Neural-network predictions for materials that may not exist:

With ML-r²SCAN, we obtain for amorphous Si59Al19Ti16Zn6 oxide (remark: a learned potential made the glass) a static relative permittivity εr of 6.04.
With ML-r2SCAN+rVV10, we obtain for CsBaZnBr2Cl3 in P-1 a heat of formation of -2.13 eV/atom.